{"compound": "Fm-3m LaMg3(110) on F-43m ZnS(110)", "method": "ML-r2SCAN+rVV10 with HSE06 band edges", "remark": "this method failed a lab check", "electron barrier [eV]": 1.02}
{"compound": "Pnnm FeAs2(010) contacted by Cmcm ZrSi2(010)", "method": "ML-r2SCAN+rVV10 with HSE06 band edges", "remark": "this method failed a lab check", "electron barrier [eV]": 0.40}
{"compound": "P41212 SiO2(001) contacted by Fd-3m LaNi2(111), fit 4", "method": "ML-r2SCAN+rVV10 with HSE06 band edges", "remark": "this method failed a lab check", "electron barrier [eV]": 2.38}
{"compound": "I41/amd TiO2(112) contacted by I4/mmm Mn2Au(110)", "method": "ML-r2SCAN+rVV10 with HSE06 band edges", "remark": "this method failed a lab check", "electron barrier [eV]": 0.24}